Values estimated by a neural network (not simulated directly)

Ir2P(100)/InGaSb2(100) [zincblende (110)] interface by ML-r2SCAN+rVV10 (remark: this method failed a lab check) -> work of interfacial separation 3.11 J/m2
SrSn(001)/SiS2(010) interface by ML-r2SCAN+rVV10 (remark: this method failed a lab check) -> work of interfacial separation 0.30 J/m2
P63/mmc Pt2Si3(0001) on I4/mmm Ba2ZrO4(001) by ML-r2SCAN+rVV10 (remark: this method failed a lab check) -> work of interfacial separation 1.57 J/m2
Mg(0001)/Rb2TeCl6(110) interface, fit 2 by ML-r2SCAN+rVV10 (remark: this method failed a lab check) -> work of interfacial separation 0.72 J/m2